# Surrogate-model predictions for possibly hypothetical materials

[ML-r²SCAN] Fe8Al2Si (C2/m), neutral vacant iron site (Va_Fe), Fe-rich chemical potentials: formation enthalpy = 1.0 eV
[ML-r2SCAN+rVV10 with HSE06 band edges] Ga (010)/ML GeS junction (remark: this method failed a lab check): n-type barrier height = 1.0 eV
[ML-r2SCAN+rVV10] tin germanium gallium oxide glass (Sn0.43Ge0.4Ga0.17O1.915) (remark: a learned potential made the glass): energy of formation = -1.7 eV per atom
[ML-r²SCAN] Hf3ZnC2Bi (R3m): predicted electronic band gap = 0.0 eV
[ML-r²SCAN] stack with a mixed oxide of magnesium (75%) and yttrium (25%) between amorphous SiO2 and amorphous HfO2 (remark: a learned potential made the glass; this method failed a lab check; the HfO2 is largely crystalline): gate threshold voltage shift = -0.37 V
[ML-HSE06] Ba3Hf2S7(001) surface (I4/mmm), from the bulk band edges: ionization energy = 4.7 eV
[ML-r2SCAN+rVV10 with HSE06 band edges] MnSe (100)/t-ZrO2 (001) heterointerface: valence band offset ΔEv (positive if lower in ZrO2) = 3.9 eV
[ML-r2SCAN+rVV10] TiOCl2 (Immm): predicted electronic band gap = 1.9 eV